Estimates, from a fitted model

compound | ML-estimated energy gap [eV]
Zr$_2$Na$_2$As$_3$HO$_{13}$ | 4.9
GdH$_2$SbO$_5$ | 4.4
Pr2PdSe5 | 0.8
CoCl$_{0.6}$Br$_{1.4}$O$_6$ | 3.8
Cd$_3$AsS$_4$Br | 2.5
Re$_9$Al$_2$P$_{23}$ | 0.37
Cu0.32Bi2Se2.7Pd0.3 | 0.46
LiAg3TiSe4 | 1.7
Sn$_2$KF$_5$ | 4.6
ReSe2I12 | 1.0
Ga$_{0.24}$Sb$_{1.76}$Te$_{0.3}$ | 0.44
K0.97Cs0.03LuS2 | 4.0
Sr2V3Se1.25Te3.75O18 | 2.3
Zn$_{0.9}$Mn$_{0.1}$Te | 2.3
Sr$_2$Ni$_{0.3}$Zn$_{0.7}$TeO$_6$ | 4.0
Er$_2$CsTeH$_7$ [C2/c] | 2.3
K3NaGe3Se8 | 2.3
MoP$_6$S$_{11}$ | 1.9
WSe$_{1.32}$Te$_{0.68}$ | 1.3
Ga2SnBa0.9Sr0.1S6 | 2.9
TaY$_2$LiO$_6$ | 4.8
ErKGeS$_4$ | 3.1
Bi$_{0.46}$Sb$_{1.54}$Se$_{2.6}$S$_{0.4}$ | 1.0
Rb$_3$Er$_{0.9}$Sm$_{0.1}$P$_2$O$_8$ | 7.1
K$_2$Sn$_{0.88}$Ga$_{0.12}$I$_{5.91}$ | 1.3